{"formula": "GaAlSe3", "sg": "Cc", "case": "(021) surface", "xc": "ML-r2SCAN meta-GGA", "surface energy σ [J m⁻²]": 0.46}
{"formula": "a-Ca₀.₄₅Si₀.₃₅Ge₀.₂O₁.₅₅", "xc": "ML-r2SCAN+rVV10", "remark": "a learned potential made the glass", "Young's modulus [GPa]": 70}